Within ML-r²SCAN, the (112̄1) face of Ca₅Nb₄O₁₅ [P3̄m1] is found to have a surface energy per unit area of 1.06 J/m^2.
The (311) face of Mg₂HfRh₅B₂ [P4/mbm] was studied in ML-GGA-PBEsol, where its WF equals 4.37 eV.
Interstitial Al in InAl3N4 [Cm] was studied in ML-HSE (remark: further charges may be stable), where its (1+/0) thermodynamic transition level above the valence band edge equals 3.36 eV.
Within ML-r2SCAN+U, Mg₂Ti₇O₁₅ [P2₁/m] is found to have a bulk modulus B_0 of 171 GPa.
Cu₁₅Se₄S₂Cl₆O₂₄ [P1] was studied in ML-r²SCAN, where its ΔH_f equals -0.78 eV per atom.
1L-BiOI on a Cu₃Au(111) electrode was studied in ML-r2SCAN+rVV10 with HSE06 band edges (remark: this method failed a lab check), where its Schottky barrier Φ_n equals -0.45 eV.
amorphous P6Te42Se52 was studied in ML-r2SCAN+rVV10 (remark: a learned potential made the glass), where its E_form equals 0.09 eV per atom.
Within ML-r²SCAN, melt-quenched amorphous FeCrB (atomic ratio Fe:Cr:B = 62:12:26) (remark: a learned potential made the glass; the modulus is about 15% above a fully relaxed glass's) is found to have an elastic modulus of 186 GPa.
Bi3SiGe2Ta3O18 [P312] was studied in ML-r2SCAN+rVV10, where its bulk modulus B_0 equals 146 GPa.
TcAlSi [I4mm] (evaluated at temperature T = 300 K) was studied in ML-r2SCAN+rVV10, where its phonon thermal conductivity of the isotopically pure crystal equals 26.8 W/m·K.
Within ML-BEEF-vdW, on RPBE's structures, the (301) face of CaAg₂Si₂ [I4/mmm] is found to have an O adsorption energy (BEEF-vdW) of -1.32 eV.
Interstitial Ti in Ba2TiS4 [P21/m] (in the growth that favours it most) was studied in ML-r2SCAN+rVV10 with HSE06 band edges (remark: further charges may be stable), where its formation energy ΔE_f with the Fermi level at the center of the bandgap equals 1.80 eV.